| Crystal | Symmetry | Functional | Mean interband ε2 from 800 to 2500 nm |
|---|---|---|---|
| IrNi3 | Imm2 | ML-r2SCAN | 64.2 |
| AlIn4Li2Mg2Pd3 | R3m | ML-r2SCAN | 25.6 |
| C3Ga3Ge6Ta5Ti6 | I4/mcm | ML-r2SCAN | 33.3 |
| Ga2Sc2Te | R-3m | ML-r2SCAN | 20.4 |
| Ge2La3PtSn3 | P-62m | ML-r2SCAN | 36.5 |
| B14MgY | Imma | ML-r2SCAN | 8.4 |
| Ag2AlAu4NbP10 | Fmm2 | ML-r2SCAN | 7.2 |
| Ta6C2NCl6 | Pmmn | ML-r2SCAN+rVV10 | 6.0 |